Within ML-r²SCAN, the interface between MoNi4 and AlN(000-1) is found to have a γ_int of 2.64 J m-2.
monoclinic NiRuIr3(11-1) (P2_1/m) was studied in ML-r²SCAN, where its γ_surf equals 2.56 J m-2.
K(110) on a BaSO4(100) substrate was studied in ML-r2SCAN+rVV10 (remark: this method failed a lab check), where its work of separation equals 0.27 J m-2.
Within ML-r²SCAN, cubic Ce3ZrO8 (Pm-3m) is found to have a predicted E_gap of 2.03 eV.